Read every value below as a machine-learned estimate of what the stated method would give, not as a calculation or measurement. Some random noise has been added.

Q: What is the ML-predicted r2SCAN meta-GGA best-site segregation energy (interface minus semiconductor interior) for the nickel germanide (MnP type)/SiGe(100) heterointerface hosting Sb on the Si sublattice (remark: an idealized interface)? A: -1.2 eV.
For an extra Zr atom between lattice sites at the silicon(100) face beneath a layer of CaGe (remark: an idealized interface), the energy of segregation (dopant at the optimal interface site minus dopant in the semiconductor) expected from ML-predicted r2SCAN meta-GGA is -1.59 eV.
If you need the segregation energy (dopant energy at the best interface site minus that inside the semiconductor) for substitutional N on the Si site at the interface between copper and silicon(111) (remark: an idealized interface), ML-predicted r2SCAN meta-GGA gives -2.02 eV.
In ML-predicted r2SCAN meta-GGA, the segregation energy associated with Ga occupying one Ge site where scandium meets germanium(111) (remark: an idealized interface) is -0.50 eV.
